Estimated by a model fitted to DFT

Q: What does estimated r2SCAN+rVV10 give for NdGa2(10-12) [P6/mmm] on PbTiO3(110) [Pm-3m] (remark: this method failed a lab check: work of separation)?
A: The work of separation W_sep is 2.17 J/m².

Task: estimate the estimated r2SCAN+rVV10 result for Nb6C5(11-1) [C2/m] on WB(001) [I4_1/amd].
Answer: work of separation W_sep 3.63 J/m²